However they are worded, all statements below give machine-learned estimates of the named method's results, not calculations or measurements. Some random noise has been added.

The predicted binding energy (drop in energy from two distant neutral defects to one neutral pair) for substitutional N on the O site immediately neighbouring the Au_i defect in litharge-type SnO, using ML-predicted HSE06, is 0.4 eV.
In this work, the pair binding energy (energy of the isolated neutral defects minus that of the neutral pair) for Ag occupying one Zn site and substitutional Mg on the Zn site on neighbouring sites in ZnO (P63mc) at the ML-predicted HSE06 level is 0.8 eV.
The ML-predicted HSE06 number for the binding energy (neutral pair relative to its separate neutral parts, positive if bound) of Bi substituting for O and Br occupying one O site on neighbouring sites in α-Al2O3 is about 3.1 eV.
Property: defect-defect binding energy; system: the 1NN complex of an extra H atom between lattice sites with the Nb_W substitutional defect in bulk 2H-WSe2 (remark: all defects neutral); ML-predicted HSE06 value: 1.34 eV.
In the ML-predicted HSE06 description of one Fe atom in an interstitial position immediately neighbouring F on the C sublattice in 3C-SiC, the neutral complex binding energy is 3.4 eV.
Checked the ML-predicted HSE06 binding energy for Ru at a site normally held by Ce and the Cl_i defect side by side in CeO2 (remark: all defects neutral) and got 0.8 eV.
For reference, the ML-predicted HSE06 neutral binding energy (referenced to the two isolated neutral defects, positive if pairing is favoured) for substitutional Bi on the Se site as a nearest neighbour of an extra W atom between lattice sites in bulk 2H-WSe2 is about 0.6 eV.
What does ML-predicted HSE06 give for the pair binding energy (energy of the isolated neutral defects minus that of the neutral pair) of the Ta_i defect immediately neighbouring a single Mo interstitial in zinc-blende GaP? about 1.47 eV.
The predicted neutral binding energy (referenced to the two isolated neutral defects, positive if pairing is favoured) for a pair of adjacent defects in quartz-type GeO2 comprising P at a site normally held by O and S at a site normally held by O, using ML-predicted HSE06, is about 0.6 eV.
Modelling the S_O substitutional defect adjacent to C at a site normally held by O in La2O3 (P-3m1) with ML-predicted HSE06, one finds that the binding energy (drop in energy from two distant neutral defects to one neutral pair) is about -0.2 eV.
